At the ML-HSE06 level, Ca4GeN4 (space group P21/c) shows an estimated band gap of 2.46 eV.